Estimated by a model fitted to DFT

We ran estimated r2SCAN+rVV10 on P-62m CaP(10-10) on P-4m2 AlGaAs2(100) [zincblende (110)] and found that its work of separation is 1.2 J/m².
We ran estimated r2SCAN+rVV10 on Hf₅Si₃(101̄0) deposited on HoNiSb(110) (remark: this method failed a lab check: work of separation) and found that its work of separation is 2.8 J/m².
When Mg(0001) deposited on CrO₂(101) is calculated with estimated r2SCAN+rVV10, the work of separation is 2.7 J/m².
We ran estimated r2SCAN+rVV10 on PtIn₂(111) deposited on Rh(111) and found that its work of separation is 3 J/m².
When LaZn(110) deposited on TiCoSb(110) is calculated with estimated r2SCAN+rVV10 (remark: this method failed a lab check: work of separation), the work of separation is 2.4 J/m².
We ran estimated r2SCAN+rVV10 on SrSn₂As₂(0001) deposited on Pd(111) and found that its work of separation is 2.2 J/m².
When Fm-3m Pd(100) on R-3c Zr3O(10-11) is calculated with estimated r2SCAN+rVV10, the work of separation is 4.7 J/m².
We ran estimated r2SCAN+rVV10 on 1T'-MoTe₂(001) deposited on NbIr₃(110) and found that its work of separation is 2 J/m².
When HoMg(110) deposited on Rb₃AuO(100) is calculated with estimated r2SCAN+rVV10 (remark: this method failed a lab check: work of separation), the work of separation is 1.2 J/m².
When Pm-3n Nb3Sn(111) on I4/mmm Tb2O2Te(101) is calculated with estimated r2SCAN+rVV10 (remark: this method failed a lab check: work of separation), the work of separation is 1.9 J/m².
We ran estimated r2SCAN+rVV10 on AuZn(111) deposited on YAg(111) and found that its work of separation is 3.3 J/m².
When MgNb₂O₆(100) deposited on SrCO₃(001) is calculated with estimated r2SCAN+rVV10, the work of separation is 1.8 J/m².
When Pd(111) deposited on Y₂Si₂O₇(110) is calculated with estimated r2SCAN+rVV10 (remark: this method failed a lab check: work of separation), the work of separation is 1.1 J/m².
We ran estimated r2SCAN+rVV10 on AuSn(0001) deposited on SiO₂(100) (P4₃2₁2) (remark: this method failed a lab check: work of separation) and found that its work of separation is 1.9 J/m².
We ran estimated r2SCAN+rVV10 on Pd₂B(010) deposited on RuO₂(100) and found that its work of separation is 3.5 J/m².
We ran estimated r2SCAN+rVV10 on a Mg(0001) coating on ilmenite-type ZnTiO₃(0001) (remark: this method failed a lab check: a work of adhesion's change between two substrates) and found that its work of separation is 1.4 J/m².
We ran estimated r2SCAN+rVV10 on Rh(110) deposited on GdScO₃(001) (remark: this method failed a lab check: work of separation) and found that its work of separation is 2.2 J/m².
When Cu(111) deposited on ScRh₃(111) is calculated with estimated r2SCAN+rVV10, the work of separation is 3.6 J/m².
When SrPd₂(100) deposited on YPo(100) is calculated with estimated r2SCAN+rVV10, the work of separation is 1.6 J/m².
When I4/mcm V5Si3(110) on Fm-3m Mg2Ge(110) is calculated with estimated r2SCAN+rVV10 (remark: this method failed a lab check: work of separation), the work of separation is 2.4 J/m².
We ran estimated r2SCAN+rVV10 on TaN(112̄0) (P6̄2m) deposited on Mo(100) and found that its work of separation is 3.9 J/m².
We ran estimated r2SCAN+rVV10 on a Mg(0001) coating on lithium metasilicate-type Li₂SiO₃(100) (remark: this method failed a lab check: a work of adhesion's change between two substrates) and found that its work of separation is 0.5 J/m².
When ilmenite-type CaSnO₃(011̄2) deposited on Sr₂Nb₂O₇(010) is calculated with estimated r2SCAN+rVV10, the work of separation is 1 J/m².
We ran estimated r2SCAN+rVV10 on Ag(001) on Ti-ended Ti2SnC(0001) (211 MAX structure) (remark: this method has passed no lab check, and failed one on pairs that react) and found that its work of separation is 3.4 J/m².